Estimates, from a fitted model

compound | ML-estimated Debye characteristic temperature [K]
CePt₂ is 220
RhCo2 is 430
Ca₃TlP₁₂Rh₁₈ is 360
BaLa2NiO5 is 330
IrGe₂ is 250
Li₄CdH₆ is 500
Te3PS3 is 160
As₀.₀₈Zr₀.₉₂ is 270